To the reader: each result here is what a machine-learned model estimates the named functional would give, not a calculation or measurement. Some random noise has been added.

Our ML-estimated r2SCAN meta-GGA estimate of the relaxed film-substrate work of separation for the Ta (110)/ZrN (001) stack with 6.7 atoms of Cr per square nanometre between the layers (remark: not checked against measurements) is about 3.7 J m⁻².
For a Cl dopant on an O site adjacent to an Al dopant on a Sr site in tetragonal SrTiO$_3$, the binding energy of the complex (neutral defects, positive if bound) expected from ML-estimated HSE06 hybrid DFT is 1.2 eV.
When a defect pair of substitutional Sb on the O site and substitutional S on the O site in zircon (ZrSiO4) is treated with ML-estimated HSE06 hybrid DFT, the pairing energy (neutral defects, energy cost of separating the pair) is 0.8 eV.
The short answer is that the ML-estimated r2SCAN meta-GGA relaxed interfacial work of separation for the W (110)/Ti5Si3 (10-10) stack with 5.3 atoms of Cl per square nanometre between the layers (remark: not checked against measurements) is about 0.4 J m⁻².
In the case of the complex formed when the W_i defect joins a cluster of four In substituted next to a vacancy in germanium, the trap binding energy (last interstitial only, all species neutral, positive if trapped) from ML-estimated HSE06 hybrid DFT is 1.6 eV.
For the Ca<sub>Zn</sub>–Ni<sub>Zn</sub> center in zinc selenide ZnSe, ML-estimated HSE06 hybrid DFT gives the E<sub>b</sub> (positive means attraction) for neutral defects as about 0.21 eV.
The table lists the ML-estimated r2SCAN meta-GGA relaxed interfacial work of separation for Cu (001) bonded to MgB2 (10-11) with F at a coverage of 0.38 ML in between (remark: not checked against measurements) as 0.3 J m⁻².
The entry for Na (110) on tetragonal zirconia-type ZrO2 (101) with C at a coverage of 0.56 ML trapped beneath the film (remark: not checked against measurements) records the ML-estimated r2SCAN meta-GGA relaxed work of separation (impurity left on the energetically preferred surface) as 0.5 J m⁻².
We consider a B$_\text{Si}$-Pd$_\text{Si}$ pair in Si, for which the ML-estimated HSE06 hybrid DFT pair binding energy (positive means attraction) for neutral pair from neutral constituents is 0.36 eV.
